{"compound": "junction between β-AlInxGa1−xO3 (x = 0.25) and β-Ga2O3 (substrate: β-AlIn0.5Ga0.5O3(−201))", "method": "an ML model of a dielectric-dependent hybrid with spin–orbit coupling", "remark": "this method failed a lab check", "VBO (β-AlIn0.25Ga0.75O3 − β-Ga2O3) [eV]": -0.08}